Formula, Space group, Case, Method, Remark, (0/−1) CTL above the VBM [eV]
RbSm(CO₃)₂, "C2/c, monoclinic", oxygen vacancy defect, ML-DFT-HSE06, further charges may be stable; 4f levels left out, 5.66
SiGeTe₂Se₂, "R32, rhombohedral", carbon substitutional on tellurium, ML-DFT-HSE06, further charges may be stable, 0.73